1. RbLiBeF4 (space group P6_3): ML-r²SCAN (remark: without LO-TO splitting) top optical phonon 890 cm-1
2. ZnCuO2 (space group R-3m): ML-r²SCAN+U (remark: without LO-TO splitting) top optical phonon 575 cm-1